Estimates, from a fitted model

ML-estimated formation enthalpy [eV per atom]
HfTe3Se: -0.72
LaW2: 0.15
Pt7Sn2: -0.45
CuBrF: -1.1
Cl6Tl2W: -1.1
Rb6Ho21Te34Cl: -1.6
O11Rh4: -0.57
NbNi2HO5 (space group P2_1/c, monoclinic): -1.9
MgGe3: -0.05
Mg0.84Fe0.16O: -2.8
ScF2: -3.7
FeAg2GeS4 (space group I-42m, tetragonal): -0.42
YAl3Ni2: -0.65
ZrGa0.59Zn2.41: -0.45
SmGa2Au: -0.67
I2O3 (space group P2_12_12_1, orthorhombic): -0.37
Zn2MoO4 (space group Fd-3m, cubic): -1.9
CaBi2I5: -0.8
SmSiPO6: -3.3
PrTl: -0.52
Fe2AgN: 0.01
FeSI4: -0.17
GdCo: -0.17
TmBr3: -2.2
Li2Ru3: 0.03
Mo0.8Pt1.2: -0.29
K2LaTe4: -1.2
Ni2GeS4: -0.50
Pr2Ge2Te5: -1.0
Rb17Sn4: -0.20
Cs3Nb3CrN7: -0.9
GdNO4: -1.8